# Estimates from a network trained on simulations for materials that may not exist (not calculations)

With ML-r2SCAN, we obtain for the (10-10) surface plane of Ge<sub>2</sub>Hf<sub>6</sub>Mn in P-62m a work function Φ of 3.8 eV.